tetragonal Al<sub>10</sub>Ga<sub>3</sub>MnHfSc [P4mm, tetragonal] | ML-r2SCAN | bulk resistivity at room temperature: 20.2 μΩ cm